# Neural-network predictions for possibly hypothetical materials (not simulated directly)

We ran ML-DFT (r2SCAN) on monoclinic Sc8TaBiOs2 (C2/c) and found that its current spin polarisation P is 0 %.

We ran ML-r2SCAN+U on Al3Fe3O10F2 (Cmmm) and found that its current spin polarisation P is 100 %.

When CoNi6Pd2 (C2/m) is calculated with ML-DFT (r2SCAN), the current spin polarisation P is 56 %.

When trigonal CoCu (P3m1) is calculated with ML-DFT (r2SCAN), the current spin polarisation P is 59 %.